Machine-learning estimates, not calculations

Ir(111)/MoSi2(110) by ML-r2SCAN+rVV10 (remark: this method has passed no lab check, and failed one on pairs that react) => ideal work of separation 4.6 J m-2
P-6m2 LiPd(10-11) on top of Pna21 BeSiN2(010) by ML-r2SCAN+rVV10 (remark: this method failed a lab check: work of separation) => ideal work of separation 2 J m-2
Y(0001)/BaF2(111) by ML-r2SCAN+rVV10 (remark: this method failed a lab check: a work of adhesion's change between two substrates) => ideal work of separation 0.9 J m-2
Pnma NiGe(001) on top of P4/mmm FePt(001) by ML-r2SCAN+rVV10 => ideal work of separation 3.3 J m-2
Pm-3m FeRh(100) on top of Pnma BaCeO3(001) by ML-r2SCAN+rVV10 (remark: this method failed a lab check: work of separation) => ideal work of separation 2 J m-2
P63/mmc Ru(10-10) on top of Pm-3m LaPd3(100) by ML-r2SCAN+rVV10 => ideal work of separation 3.7 J m-2
I-42m Cu2CdSiTe4(001) on top of Pbam PbZrO3(001) by ML-r2SCAN+rVV10 => ideal work of separation 0.8 J m-2
Im-3m W(110) on top of P6/mmm BaAg5(0001) by ML-r2SCAN+rVV10 => ideal work of separation 2.9 J m-2
P213 CoSi(110) on top of Pm-3m PdCu3(110) by ML-r2SCAN+rVV10 => ideal work of separation 3.4 J m-2
P-3m1 Ti2O(0001) on top of F-43m BeSe(110) by ML-r2SCAN+rVV10 (remark: this method failed a lab check: work of separation) => ideal work of separation 2.2 J m-2
I4/mmm Mn2Au(103) on I-42d CuGaSe2(110) by ML-r2SCAN+rVV10 (remark: this method failed a lab check: work of separation) => ideal work of separation 1.5 J m-2
Pm-3n V3Sb(110) on top of Im-3m V(100) by ML-r2SCAN+rVV10 => ideal work of separation 5.2 J m-2
R3c LiTaO3(11-20) on top of P42/mnm FeF2(001) by ML-r2SCAN+rVV10 => ideal work of separation 1.5 J m-2
P4/mbm Hf3Ge2(111) on top of P63/mmc BaAgSb(10-12) by ML-r2SCAN+rVV10 (remark: this method failed a lab check: work of separation) => ideal work of separation 1.9 J m-2
Pm-3m LaMg(110) on P6/mmm BaAg5(0001) by ML-r2SCAN+rVV10 => ideal work of separation 1.9 J m-2
C2/m NbAs2(001) on top of Cmcm TiSi2(001) by ML-r2SCAN+rVV10 => ideal work of separation 2.7 J m-2
Cmcm ScGe(111) on top of P63/mmc Hf(0001) by ML-r2SCAN+rVV10 => ideal work of separation 3.1 J m-2
Fd-3m LuRh2(111) on top of P6/mmm YCu5(0001) by ML-r2SCAN+rVV10 => ideal work of separation 4.4 J m-2
Al3Sc(111) on CeO2(110) (fluorite structure) by ML-r2SCAN+rVV10 (remark: this method failed a lab check: a work of adhesion's change between two substrates) => ideal work of separation 2.1 J m-2
Pm-3m Mg3NF3(100) on top of R-3m LiRhO2(10-14) by ML-r2SCAN+rVV10 => ideal work of separation 2.5 J m-2
R-3m Ca2PI(10-14) on top of F-43m LuNiSb(100) by ML-r2SCAN+rVV10 => ideal work of separation 1.7 J m-2
Pt(001) on WSi2(001) (molybdenum disilicide structure) by ML-r2SCAN+rVV10 (remark: this method has passed no lab check, and failed one on pairs that react) => ideal work of separation 5.2 J m-2
Pmmn CuTe(001) on top of I-42m Cu2HgSiTe4(001) by ML-r2SCAN+rVV10 (remark: this method failed a lab check: work of separation) => ideal work of separation 0.3 J m-2
Pm-3m NbIr3(111) on top of Fm-3m Pt(110) by ML-r2SCAN+rVV10 => ideal work of separation 4.7 J m-2
Cu3Au(111) on SrMoO3(110) (cubic perovskite structure) by ML-r2SCAN+rVV10 (remark: this method has passed no lab check, and failed one on pairs that react) => ideal work of separation 1.4 J m-2
Fm-3m Rh2P(110) on top of Ibam V6Si5(011) by ML-r2SCAN+rVV10 => ideal work of separation 3.4 J m-2
Pt3Sn(111)/SrSnO3(001) by ML-r2SCAN+rVV10 (remark: this method failed a lab check: a work of adhesion's change between two substrates) => ideal work of separation 1.4 J m-2
I4/mcm TiSb2(112) on top of Fm-3m LaMg3(111) by ML-r2SCAN+rVV10 => ideal work of separation 2.4 J m-2
Pm-3m Ti3AlC(111) on Pm-3m ScAl3(111) by ML-r2SCAN+rVV10 => ideal work of separation 4.1 J m-2
P-3m1 Co2AlSi2(0001) on top of Ccce AuSn4(001) by ML-r2SCAN+rVV10 => ideal work of separation 1.7 J m-2
Fm-3m ScS(100) on Pm-3m HoTl(110) by ML-r2SCAN+rVV10 => ideal work of separation 1.3 J m-2
W(110)/α-cristobalite-type SiO2(001) by ML-r2SCAN+rVV10 (remark: this method failed a lab check: a work of adhesion's change between two substrates) => ideal work of separation 2.2 J m-2